Compound; Symmetry; Case; Functional; Isochoric heat capacity Cv [MJ/(m³ K)]
triclinic Mo1 Ni1 O8 Sr4; P-1; at T = 300 K; ML-r2SCAN+U; 2.47
rhombohedral Br1 F2 Mg3 O6; R3m; at T = 300 K; ML-r2SCAN+U; 2.63